Calculated results with some random noise added

With approximate HSE, we obtain for hafnium-site silicon (Si_Hf) in monoclinic HfO2 (remark: some electrons of Si_Hf(-2) may be the host's own) a transition level above valence band (-1/-2) of 5.12 eV.